Predictions of a model fitted to DFT for known or invented materials:

Compound	Symmetry	Theory	Direct-transition absorption coefficient α(589 nm) [per μm]
ZnSc2S4	Fd-3m	ML-r²SCAN shifted to the HSE06 gap	0.2